According to ML-r2SCAN+rVV10, a-GeSbTeSe (atomic ratio Ge:Sb:Te:Se = 18:31:44:7) (remark: a learned potential made the glass) has an E of 23.5 GPa.

At the ML-r2SCAN+rVV10 level, a-GeAsSe (atomic ratio Ge:As:Se = 14:28:58) (remark: a learned potential made the glass) shows an E of 15.5 GPa.

According to ML-r2SCAN+rVV10, a-Y34.4Al5.6O60 (remark: a learned potential made the glass) has an E of 114 GPa.

According to ML-r2SCAN+rVV10, a-InGeTeS (atomic ratio In:Ge:Te:S = 8:34:37:21) (remark: a learned potential made the glass) has an E of 27.3 GPa.

According to ML-r2SCAN+rVV10, amorphous Hf81Se12Al7 oxide (remark: a learned potential made the glass) has an E of 136 GPa.

At the ML-r2SCAN+rVV10 level, a-Sc₂O₃-SiO₂-TiO₂ (30.7 mol% Sc₂O₃ and 26.1 mol% TiO₂, balance SiO₂) (remark: a learned potential made the glass) shows an E of 104 GPa.

At the ML-DFT-r2SCAN level, a-TaNbBN (atomic ratio Ta:Nb:B:N = 51:6:35:8) (remark: a learned potential made the glass; the modulus is about 15% above a fully relaxed glass's) shows an E of 266 GPa.

According to ML-r2SCAN+rVV10, amorphous Hf73Ca27 oxide (remark: a learned potential made the glass) has an E of 123 GPa.

At the ML-DFT-r2SCAN level, a-Y3Ge2 (remark: a learned potential made the glass; the modulus is about 15% above a fully relaxed glass's) shows an E of 69 GPa.

According to ML-r2SCAN+rVV10, a-Zn28.7W10.6O60.6 (remark: a learned potential made the glass) has an E of 63 GPa.

According to ML-r2SCAN+rVV10, amorphous Ge61Nb39 oxide (remark: a learned potential made the glass) has an E of 51.6 GPa.

According to ML-r2SCAN+rVV10, a-Ti19.4Ba5.6Ge5.6Si4.6O64.8 (remark: a learned potential made the glass) has an E of 81 GPa.

According to ML-r2SCAN+rVV10, a-Zn29.4Sn6.7Al6.2Ga2.2O55.5 (remark: a learned potential made the glass) has an E of 107 GPa.

At the ML-r2SCAN+rVV10 level, amorphous Ge69Ti12Al10W9 oxide (remark: a learned potential made the glass) shows an E of 47.3 GPa.

According to ML-DFT-r2SCAN, amorphous Fe64Co30Nb6 (remark: a learned potential made the glass; the modulus is about 15% above a fully relaxed glass's) has an E of 156 GPa.

According to ML-r2SCAN+rVV10, a-SbTeS (atomic ratio Sb:Te:S = 37:24:39) (remark: a learned potential made the glass) has an E of 20.3 GPa.

According to ML-r2SCAN+rVV10, amorphous In72Fe28 oxide (remark: a learned potential made the glass) has an E of 107 GPa.

At the ML-r2SCAN+rVV10 level, a-Si26.6Ge4.7Al2.4O66.3 (remark: a learned potential made the glass) shows an E of 65 GPa.

According to ML-r2SCAN+rVV10, a-GeSbSe (atomic ratio Ge:Sb:Se = 16:38:46) (remark: a learned potential made the glass) has an E of 23.7 GPa.

At the ML-r2SCAN+rVV10 level, a-Hf13.4Zn9.7Sn9.7In4.5O62.7 (remark: a learned potential made the glass) shows an E of 124 GPa.

At the ML-r2SCAN+rVV10 level, a-Si24.6Al10.2Ca6.1O36N23 (remark: a learned potential made the glass) shows an E of 134 GPa.

According to ML-r2SCAN+rVV10, a-Al17.5In16.4Zr5.1O61 (remark: a learned potential made the glass) has an E of 125 GPa.

At the ML-r2SCAN+rVV10 level, amorphous Si37Ti37Ta26 oxide (remark: a learned potential made the glass) shows an E of 79 GPa.

At the ML-r2SCAN+rVV10 level, a-InAsSe (atomic ratio In:As:Se = 13:67:20) (remark: a learned potential made the glass) shows an E of 31.4 GPa.

According to ML-r2SCAN+rVV10, a-Hf27.4W4.5O68.2 (remark: a learned potential made the glass) has an E of 121 GPa.

According to ML-r2SCAN+rVV10, a-Ta21.9Al7.5B1.9O68.8 (remark: a learned potential made the glass) has an E of 92 GPa.

According to ML-r2SCAN+rVV10, a-Ti17.2Hf12.6Pb5.3O64.9 (remark: a learned potential made the glass) has an E of 106 GPa.

At the ML-r2SCAN+rVV10 level, a-Hf23.2Ta4.4W3.8O68.7 (remark: a learned potential made the glass) shows an E of 117 GPa.

At the ML-r2SCAN+rVV10 level, a-In28Mg15.1O57 (remark: a learned potential made the glass) shows an E of 114 GPa.

At the ML-DFT-r2SCAN level, TaNiGe metallic glass (atomic ratio Ta:Ni:Ge = 81:9:10) (remark: a learned potential made the glass; the modulus is about 15% above a fully relaxed glass's) shows an E of 148 GPa.

According to ML-DFT-r2SCAN, TiB metallic glass (atomic ratio Ti:B = 82:18) (remark: a learned potential made the glass; the modulus is about 15% above a fully relaxed glass's) has an E of 117 GPa.

According to ML-r2SCAN+rVV10, a-Ga26.8In13.2O60 (remark: a learned potential made the glass) has an E of 115 GPa.